Pb3Pt3In2Se3 [R-3m, #166] / ML-r²SCAN+rVV10 / density: 11 g/cm³